Neural-network predictions for known or invented materials (not simulated directly):

We ran ML-HSE06+SOC on GaN/Mg0.375Zn0.625O on ZnO(10−10) (remark: this method failed a lab check) and found that its valence band offset of GaN with respect to Mg$_{0.375}$Zn$_{0.625}$O is 0.34 eV.

We ran ML-r2SCAN on the (110) surface plane of Ca$_{23}$MgHf$_4$O$_{32}$ (Cmmm) and found that its surface energy σ is 0.85 J/m².

We ran ML-r2SCAN on Hf$_{14}$Mg$_6$Ga$_2$C$_{14}$O$_7$ (Pm) and found that its formation energy is -1.53 eV/atom.

We ran ML-r²SCAN+rVV10 on bilayer TaSe3 (remark: this method failed a lab check) and found that its separation energy per unit area is 0.381 J/m².

When a V$_\text{Cd}$ center in Cs$_2$Cd$_{11}$Si$_3$As$_3$P$_9$ (C2) is calculated with ML-HSE06 (remark: further charges may be stable), the (0/+) defect level above the top of the valence band is 0.24 eV.

When the monolayer MoTe$_2$/PTbO$_4$ interface is calculated with ML-r²SCAN with hybrid band edges (remark: a learned potential made the glass; this method failed a lab check; 4f levels left out), the CBO (PTbO$_4$ relative to MoTe$_2$) is 2.70 eV.

When the (010) surface plane of Co$_2$AgOF$_4$ (Cm) is calculated with ML-r²SCAN+rVV10, the E$_{vac}$ − E$_{VBM}$ is 5.94 eV.

When the (010) surface plane of Ca$_3$In$_5$ (Cmcm) is calculated with ML-r2SCAN, the surface energy σ is 0.65 J/m².

When Al and Sn on each other's sites in Y3CuAl3Sn2 (P-62m) (charge: 0) is calculated with ML-r2SCAN, the formation energy of a close antisite pair is 0.53 eV.

When the interface between LuBe and ZrO$_2$ is calculated with ML-r2SCAN (remark: a learned potential made the glass), the work of adhesion W$_{ad}$ for rigid separation is 4.40 J/m².

When a neutral V$_\text{Er}$ center in ErPtCu$_4$ (R3m) (Er-rich growth conditions) is calculated with ML-r2SCAN, the defect formation enthalpy ΔH$_f$ is 3.44 eV.

We ran ML-r2SCAN on Y$_8$CIn$_3$Se$_4$ (R-3m) and found that its ħω_p is 2.44 eV.